Rough figures, taken from calculations and perturbed at random

## sapphire (Al₂O₃), titanium at the aluminum position adjacent to calcium at the aluminum position
approximate hybrid DFT (HSE06) results
(0/1-) defect level above the top of the valence band: 5.03 eV

## polar orthorhombic HfO₂ (Pca2₁, no. 29), strontium at the hafnium position adjacent to nitrogen at the oxygen position
approximate hybrid DFT (HSE06) results
pair binding energy (positive if bound) for (N_O-Sr_Hf)¹⁻ formed from N_O¹⁺ + Sr_Hf²⁻: 0.94 eV

## monoclinic ZrHfO₄ (Pc, no. 7), magnesium at the hafnium position adjacent to lanthanum at the zirconium position, compositionally ordered alloy
approximate hybrid DFT (HSE06) results
pair binding energy (positive if bound) for EF at midgap: -0.03 eV

## β-Ga₂O₃ (C2/m, no. 12), nitrogen at the oxygen position adjacent to beryllium at the gallium position
approximate hybrid DFT (HSE06) results
remark: Be_Ga–N_O(+4) has rearranged away from the named sites; Be_Ga–N_O(+4) may not be converged; the host may rearrange around Be_Ga–N_O(+4)
pair binding energy (positive if bound) for (Be_Ga-N_O)⁴⁺ formed from Be_Ga⁰ + N_O⁴⁺: 2.53 eV

## diamond cubic Si (Fd-3m), N on Si's site next to Se on Si's site
approximate hybrid DFT (HSE06) results
(1+/0) defect level below the bottom of the conduction band: -0.32 eV

## alpha-quartz SiO2 (P3221), C on Si's site next to interstitial K
approximate hybrid DFT (HSE06) results
pair binding energy (positive if bound) for EF at midgap: 0.44 eV

## wurtzite AlN (P63mc), Ca on Al's site next to Zr on Al's site
approximate hybrid DFT (HSE06) results
pair binding energy (positive if bound) for (Ca_Al-Zr_Al)¹⁻ formed from Ca_Al¹⁻ + Zr_Al⁰: 0.08 eV

## 4H-SiC, interstitial oxygen atom adjacent to a silicon monovacancy
approximate hybrid DFT (HSE06) results
remark: v_Si–O_i(0) can rearrange into a lower defect; v_Si–O_i can rearrange into a lower defect; v_Si can rearrange into a lower defect
pair binding energy (positive if bound) for neutral pair from neutral constituents: 3.01 eV

## diamond-cubic Ge (Fd3̄m, no. 227), interstitial oxygen atom adjacent to sulfur at a substitutional site
approximate hybrid DFT (HSE06) results
(1+/0) defect level above the top of the valence band: 0.76 eV

## cubic C (Fd3̄m, no. 227), phosphorus at a substitutional site adjacent to aluminum at a substitutional site
approximate hybrid DFT (HSE06) results
(1+/0) defect level above the top of the valence band: 0.86 eV

## wurtzite GaN (P63mc), C on Ga's site next to Cd on Ga's site
approximate hybrid DFT (HSE06) results
pair binding energy (positive if bound) for EF at midgap: 1.05 eV

## wurtzite ZnO (P63mc), Ag on Zn's site next to Li on Zn's site
approximate hybrid DFT (HSE06) results
remark: Li_Zn probably holds its hole too weakly here
pair binding energy (positive if bound) for (Ag_Zn-Li_Zn)¹⁻ formed from Ag_Zn⁰ + Li_Zn¹⁻: -0.22 eV

## 3C-GaP, zinc at the gallium position adjacent to zinc at the gallium position
approximate hybrid DFT (HSE06) results
pair binding energy (positive if bound) for neutral pair from neutral constituents: 0.47 eV

## rutile GeO₂, migration of the hafnium interstitial, 2+ charge state
approximate hybrid DFT (HSE06) results
remark: At the lowest form or the saddle a carrier is only weakly bound, and spreads over much of the supercell
(0 0 1) in-plane migration barrier: 3.85 eV

## h-BN (P63/mmc), C on N's site next to O on N's site
approximate hybrid DFT (HSE06) results
pair binding energy (positive if bound) for EF at the CBM: 0.8 eV